Compound & Symmetry & Theory & Result \\
\hline
La2Ag3B & Fmmm & ML-r2SCAN meta-GGA & density of states at the Fermi level 0.66 per eV per atom \\
Li5MnN2 & Pmmm, orthorhombic & ML-r2SCAN meta-GGA & maximum local moment m_max 2.95 μB \\
TlHg2InBr4 & P1 & ML-r2SCAN+rVV10 shifted to the HSE06 gap & linear absorption coefficient (direct transitions, 589 nm) 0.0 per μm \\
Ba6Sr4Be4As2O11 & P63/mmc & ML-r2SCAN meta-GGA & Fröhlich polaron coupling constant for holes 4.1 \\
P63mc GaN(11-20) on C2/m AlNbO4(110) & - & ML-r2SCAN+rVV10 & potential step due to the interface dipole 0.14 eV \\
CsPdPtGe2 & I-4m2 & ML-r2SCAN meta-GGA & absorptive part of the interband relative permittivity at 5 eV 4.90 \\
SrAgScF6 & P42nm, tetragonal & ML-r2SCAN meta-GGA & ab-plane hole mass 9.0 m_0 \\
ferric fluoride & P21/c, monoclinic & ML-r2SCAN meta-GGA & F_vib(100 K) 52.5 meV/atom \\